# Properties predicted by machine learning (not calculations)

When ZrNiB [Pnma] is calculated with ML-r²SCAN, the single-crystal elastic constant C11 is 329 GPa.